Properties predicted by machine learning for known or invented materials

Calculations on monolayer GaTe on TaN(100) with ML-r²SCAN+rVV10 yield an ideal work of separation (unrelaxed) of 1.34 J m-2.
Calculations on monolayer platinum diselenide in contact with vanadium disulfide with ML-r²SCAN+rVV10 yield an ideal work of separation (unrelaxed) of 0.31 J m-2.
With ML-r²SCAN+rVV10, we obtain for monolayer phosphorene in contact with iridium ditelluride an ideal work of separation (unrelaxed) of 0.33 J m-2.
With ML-r²SCAN+rVV10, we obtain for monolayer BiOBr on PdBi2 an ideal work of separation (unrelaxed) of 0.28 J m-2.
With ML-r²SCAN+rVV10, we obtain for monolayer zirconium nitride chloride in contact with cobalt(10-10) an ideal work of separation (unrelaxed) of 0.44 J m-2.
Calculations on monolayer antimonene in contact with palladium(111) with ML-r²SCAN+rVV10 yield an ideal work of separation (unrelaxed) of 2.09 J m-2.
With ML-r²SCAN+rVV10, we obtain for monolayer zirconium disulfide in contact with purple plague (111) an ideal work of separation (unrelaxed) of 1.03 J m-2.
Calculations on monolayer SnS2 on Ti(10-11) with ML-r²SCAN+rVV10 yield an ideal work of separation (unrelaxed) of 8.98 J m-2.
Calculations on monolayer gallium(II) sulfide in contact with titanium diselenide with ML-r²SCAN+rVV10 yield an ideal work of separation (unrelaxed) of 0.25 J m-2.
With ML-r²SCAN+rVV10, we obtain for monolayer MoSi2N4 in contact with titanium disulfide an ideal work of separation (unrelaxed) of 0.29 J m-2.
With ML-r²SCAN+rVV10, we obtain for monolayer platinum disulfide in contact with Td-MoTe2 an ideal work of separation (unrelaxed) of 0.29 J m-2.
Calculations on monolayer tin disulfide in contact with tungsten disilicide (110) with ML-r²SCAN+rVV10 yield an ideal work of separation (unrelaxed) of 3.17 J m-2.
Calculations on monolayer germanium monosulfide in contact with zirconium carbide (100) with ML-r²SCAN+rVV10 yield an ideal work of separation (unrelaxed) of 1.03 J m-2.
Calculations on monolayer arsenene in contact with purple plague (111) with ML-r²SCAN+rVV10 yield an ideal work of separation (unrelaxed) of 0.78 J m-2.
With ML-r²SCAN+rVV10, we obtain for monolayer zirconium nitride chloride in contact with 1T-TaSe2 an ideal work of separation (unrelaxed) of 0.24 J m-2.
Calculations on monolayer hafnium disulfide in contact with zirconium(0001) with ML-r²SCAN+rVV10 yield an ideal work of separation (unrelaxed) of 2.89 J m-2.
Calculations on monolayer Bi2Se3 on RuAl(110) with ML-r²SCAN+rVV10 yield an ideal work of separation (unrelaxed) of 3.25 J m-2.
Calculations on monolayer ZrS2 on Pd(110) with ML-r²SCAN+rVV10 yield an ideal work of separation (unrelaxed) of 1.80 J m-2.
With ML-r²SCAN+rVV10, we obtain for monolayer tin monoxide in contact with hafnium(0001) an ideal work of separation (unrelaxed) of 1.58 J m-2.
Calculations on monolayer GeSe on Os(10-10) with ML-r²SCAN+rVV10 yield an ideal work of separation (unrelaxed) of 3.71 J m-2.
Calculations on monolayer zirconium nitride chloride in contact with zirconium silicon sulfide with ML-r²SCAN+rVV10 yield an ideal work of separation (unrelaxed) of 0.24 J m-2.
Calculations on monolayer germanium monosulfide in contact with palladium ditelluride with ML-r²SCAN+rVV10 yield an ideal work of separation (unrelaxed) of 0.34 J m-2.
With ML-r²SCAN+rVV10, we obtain for monolayer WSSe (Se side down) on Zn(10-10) an ideal work of separation (unrelaxed) of 0.40 J m-2.
Calculations on monolayer gallium telluride in contact with iridium oxide (110) with ML-r²SCAN+rVV10 yield an ideal work of separation (unrelaxed) of 0.65 J m-2.